Output of a DFT surrogate for materials that may not exist (not first-principles results):

Task: estimate the ML-r2SCAN meta-GGA result for Zr2PdN (space group Cmcm).
Answer: reflectance (dip in reflectance) 44.4 %

Q: What does ML-r2SCAN meta-GGA give for ZnPd (space group Cmcm)?
A: The reflectance (dip in reflectance) is 43.9 %.

Q: What does ML-r2SCAN+rVV10 give for Bi4As4PSe6S2 (space group P-3)?
A: The reflectance (dip in reflectance) is 42.4 %.

Q: What does ML-r2SCAN meta-GGA give for Ba8Li4Bi9 (space group Pmmm)?
A: The reflectance (dip in reflectance) is 36.5 %.

Q: What does ML-r2SCAN meta-GGA give for LaNb2Al2 (space group I4/mmm)?
A: The reflectance (dip in reflectance) is 50.1 %.

Task: estimate the ML-r2SCAN+rVV10 result for SnAl2Ba6 (space group Fmmm).
Answer: reflectance (dip in reflectance) 39.2 %

Q: What does ML-r2SCAN meta-GGA give for Mg3Al5 (space group C2/m)?
A: The reflectance (dip in reflectance) is 81.0 %.

Task: estimate the ML-r2SCAN meta-GGA result for CuNiBaSi (space group P-6m2).
Answer: reflectance (dip in reflectance) 34.5 %

Task: estimate the ML-r2SCAN meta-GGA result for Th2BiN2 (space group I4/mmm).
Answer: reflectance (dip in reflectance) 12.2 %

Task: estimate the ML-r2SCAN meta-GGA result for Pt10Mg8CaBa (space group Immm).
Answer: reflectance (dip in reflectance) 53.0 %

Q: What does ML-r2SCAN meta-GGA give for SrSc5Pt6 (space group Immm)?
A: The reflectance (dip in reflectance) is 22.9 %.

Task: estimate the ML-r2SCAN meta-GGA result for SnAlY2 (space group P2_1/m).
Answer: reflectance (dip in reflectance) 39.1 %

Q: What does ML-r2SCAN+U give for Os4BaSe12 (space group Im-3m)?
A: The reflectance (dip in reflectance) is 32.5 %.

Task: estimate the ML-r2SCAN meta-GGA result for HfZn (space group Cmcm).
Answer: reflectance (dip in reflectance) 34.9 %

Q: What does ML-r2SCAN meta-GGA give for CrCo5In4 (space group R3)?
A: The reflectance (dip in reflectance) is 47.8 %.

Task: estimate the ML-r2SCAN meta-GGA result for AgPd4Sr2Sb3 (space group Pmm2).
Answer: reflectance (dip in reflectance) 36.3 %